Approximate values: calculated results with some random noise added.

What does approximate r2SCAN meta-GGA give for the segregation energy per defect of a Σ27(115) cobalt grain boundary with phosphorus replacing the host atom at the crowded site? about -0.80 eV.
For an interstitial Cu atom at the GaP-on-Si(001) interface (1.69×10¹⁴ cm⁻²), the segregation energy (from the interior of GaP) at the approximate r2SCAN meta-GGA level of theory is -0.80 eV.
With approximate r2SCAN+rVV10 with HSE06 band edges, the electron barrier from the lower sheet into the upper for a bilayer with MoSeTe on top of WSTe is -0.31 eV.
Question: For a Si_Zn-V_Zn pair in wurtzite zinc(II) oxide, what is the transition level above valence band (+2/+1) in approximate HSE06 hybrid DFT? Answer: about 0.43 eV.
We report the approximate r2SCAN meta-GGA segregation energy (from the interior of In0.25Ga0.75As) for beryllium substituted for gallium or indium at the interface between In0.25Ga0.75As and the GaAs(001) substrate (1.56×10¹⁴ cm⁻²) as about -0.03 eV.
With approximate r2SCAN+rVV10, the unrelaxed work of separation for the Cu(110)/1L GeSe contact (remark: the sheet didn't stay whole) is about 2.3 J/m².
If approximate r2SCAN meta-GGA is used for S migration by the vacancy mechanism in Si3N4 (P63/m, β-phase, on N's site, paired with a vacancy of N, charge +2), the resulting migration barrier (in all three dimensions) is about 5.1 eV.
System: a Pb0.5Ba0.5HfO3/YLu0.5In0.5O3 heterostructure, (001) orientation, at the in-plane lattice constant of PbSnO3 (remark: this method failed a lab check: barrier for electrons); functional: approximate dielectric-dependent hybrid+SOC; electron barrier from the first layer into the second: 1.6 eV.
Note on a Hf_Al-Zr_Al pair in wurtzite aluminium nitride (P6_3mc, #186): binding energy (positive if they attract) (Hf_Al(+1) + Zr_Al(+1) → Hf_Al–Zr_Al(+2)) with approximate PBE0 is -0.45 eV.
The value we adopt for the approximate r2SCAN meta-GGA activation energy of diffusion of the In–vacancy pair moving on the Au sublattice in fcc gold (Fm-3m, #225) is 0.74 eV.
